README: all listed values are machine-learned estimates of what the stated method would give and should not be cited as calculations or measurements. Some random noise has been added.

Our ML-predicted r2SCAN estimate of the solute segregation energy (energy with the dopant at its preferred interface site less that with it in the semiconductor) for the vanadium interstitial at the junction of amorphous Al2O3 and Si3Ge(001) (remark: an idealized interface; a learned potential made the glass) is -1.2 eV.
The ML-predicted r2SCAN segregation energy for the S_Si substitutional defect at the Ni5Ga3/Si(001) interface (remark: an idealized interface) is -1.51 eV.
Checked the ML-predicted r2SCAN solute segregation energy (energy with the dopant at its preferred interface site less that with it in the semiconductor) for Zr5Si3 on Si(111) with a substitutional B atom at the interface (remark: an idealized interface) and got about -0.9 eV.
In ML-predicted r2SCAN, the bulk-to-interface transfer energy (dopant energy at the best interface site minus that in the semiconductor) associated with the Ta/SiGe(110) heterointerface hosting interstitial Ni (remark: an idealized interface) is -2.2 eV.
For the segregation energy (best interface site versus semiconductor bulk, negative values favour pile-up) of one F atom in an interstitial position sitting between the Os film and the Si(001) surface (remark: an idealized interface), ML-predicted r2SCAN yields -1.23 eV.
For reference, the ML-predicted r2SCAN interfacial dopant segregation energy for substitutional In on the Si site at the junction of TaRh3 and Si(001) (remark: an idealized interface) is about -1.4 eV.
The ML-predicted r2SCAN number for the interface segregation energy of substitutional Se on the Si site where Pt (fcc) meets Si(110) (remark: an idealized interface) is -2.08 eV.
ML-predicted r2SCAN predicts the interface segregation energy (referenced to the dopant inside the semiconductor, negative if the best interface site attracts it) for the Nb interstitial at the Si(111) face beneath a layer of ScNi2Ga (remark: an idealized interface) to be -2.1 eV.
[ML-predicted r2SCAN] The segregation energy per dopant atom for Sc at an interstitial site at an interface site in the Ta (bcc)/Ge(001) stack (remark: an idealized interface) is -2.22 eV.
The ML-predicted r2SCAN interface segregation energy (lowest-energy interface site minus semiconductor bulk site) for Y on Ge(111) with a single Na interstitial at the interface (remark: an idealized interface) is -2.0 eV.
This section concerns Mg on a host lattice site located at the Si(111)/Ta2Ni (relaxed from COD 1524530) boundary (remark: an idealized interface), whose segregation energy (final minus initial energy as the dopant leaves the semiconductor interior for the best interface site) in ML-predicted r2SCAN is -3.0 eV.
Checked the ML-predicted r2SCAN bulk-to-interface transfer energy (dopant energy at the best interface site minus that in the semiconductor) for P substituting for Si at the interface of Si(111) with an overlayer of IrGa (relaxed from COD 1523837) (remark: an idealized interface) and got -1.3 eV.
The ML-predicted r2SCAN result for the segregation energy (dopant energy at the best interface site minus that inside the semiconductor) of an interstitial Pt atom in the interfacial region of HfSn/SiGe(110) (remark: an idealized interface) is -3.0 eV.
In the ML-predicted r2SCAN description of one S atom in an interstitial position at the Si(110) face beneath a layer of ZrSi2 (C49) (remark: an idealized interface), the dopant segregation energy (best interface site relative to the semiconductor interior, negative if the interface is preferred) is -2.59 eV.
The best-site segregation energy that ML-predicted r2SCAN assigns to a single Be atom replacing Si at an interface site in the HfOs/Si(110) stack (remark: an idealized interface) is about -2.3 eV.
